Machine-learning estimates for materials that may not exist

With ML-r2SCAN, we obtain for SnMg4In (No. 51) a bulk modulus K of 44.2 GPa.
Calculations on ScGe on GaN(10-10) with ML-r2SCAN yield an interface energy of 0.40 J/m2.
With ML-r2SCAN, we obtain for PbBi2S4 (P-6) an electronic dielectric constant of 12.3.
With ML-r2SCAN+D3, we obtain for amorphous Ge18Si9Ga11Te50Se12 (remark: a learned potential made the glass) a formation energy of -0.10 eV atom⁻¹.
With ML-r2SCAN, we obtain for amorphous SiO2/HfO2 with an oxide layer of 50% Ba and 50% Ta (remark: a learned potential made the glass; this method failed a lab check; the HfO2 is largely crystalline) a Vth shift of -0.784 V.
Calculations on Ga2Be3Y3Si (No. 189) with ML-r2SCAN yield an E_f of -0.52 eV atom⁻¹.
Calculations on K(110) on Y2SiO5(001) (X2 oxyorthosilicate structure) with ML-r2SCAN+rVV10 with HSE06 band edges yield an n-type Schottky barrier height of 1.94 eV.
Calculations on the (10-12) surface of Sr7Cs2 (No. 164) with ML-r2SCAN+rVV10 yield a work function φ of 2.34 eV.
Calculations on SnZnP2O7 (No. 2) with ML-r2SCAN+rVV10 yield a static dielectric constant ε0 of 12.7.
Calculations on CaCN2 (No. 62) with ML-r2SCAN (remark: without LO-TO splitting) yield a highest phonon wavenumber at q = 0 (without LO–TO splitting) of 2159 cm^-1.
Calculations on NiAl(110)/N-terminated antiperovskite-structured Ti3AlN(001) with ML-r2SCAN+rVV10 (remark: this method failed a lab check) yield an interface separation energy of 2.69 J/m2.
With ML-r2SCAN, quasi-harmonic to first order, we obtain for HgSrI2F2 (No. 225) a mean linear thermal expansion coefficient at 300 K from r2SCAN of 25.8 ×10⁻⁶ K⁻¹.
Calculations on tetragonal Ba2PbO4(110)/orthorhombic MgB7(001) with ML-r2SCAN+rVV10 (remark: this method failed a lab check) yield a work of separation per unit area of 3.33 J/m2.
Calculations on Ga2Nb2Ta (No. 127) with ML-r2SCAN yield a bulk modulus K of 187 GPa.
Calculations on the (10-11) surface of Mg2YbBr6 (No. 162) with ML-r2SCAN yield a VBM depth below vacuum of 3.91 eV.
Calculations on Ca and Ta on each other's sites in TaCa2N3 (No. 15) (charge: 0) with ML-r2SCAN yield a total energy change on exchanging the positions of two nearby atoms of 2.64 eV.